Please note that all values here are machine-learned estimates of the indicated method's results, not actual calculations or measurements. Some random noise has been added.

Modelling the Co(0001)/SiO$_{2}$(0001) (quartz type) interface after the addition of 1/4 ML of fluorine (remark: this method failed a lab check: a work of adhesion's change between two substrates) with ML-estimated r²SCAN+rVV10, one finds that the relaxed separation work is 0.48 J/m2.
In this work, the relaxed separation work for the interface between Ga(010) and ZrO$_{2}$(110) (polar orthorhombic hafnia type) containing a sheet density of 1.1e15 boron atoms per cm² (remark: not checked against measurements) at the ML-estimated DFT-r2SCAN level is 1.1 J/m2.
Within ML-estimated DFT-r2SCAN, the interfacial work of separation for TiAl(101) on CrB-structured TaB(111) with boron at a dose of 2.5e14 cm^-2 between them (remark: not checked against measurements) comes to 3.69 J/m2.
The ML-estimated r²SCAN+rVV10 prediction for the interfacial work of separation (both surfaces relaxed, impurity retained by the one that binds it more strongly) of Mo-terminated CuAl2-structured Mo$_{2}$B(001) covered first with nitrogen at a dose of 1.3e15 cm^-2 and then with Ag(111) (remark: this method has passed no lab check, and failed one on pairs that react) is 0.90 J/m2.
The relaxed separation energy per unit area obtained with ML-estimated DFT-r2SCAN for the In(101)/C-terminated ζ-Fe2N-structured W$_{2}$C(110) boundary decorated with 13.8 nitrogen atoms per square nanometre (remark: not checked against measurements) is 0.7 J/m2.
Next is an interface holding 9.2 nitrogen atoms per square nanometre between Bi(0001) and fluorite-structured CoSi$_{2}$(110) (remark: this method has passed no lab check, and failed one on pairs that react), where ML-estimated r²SCAN+rVV10 puts the relaxed work of adhesion at 0.9 J/m2.
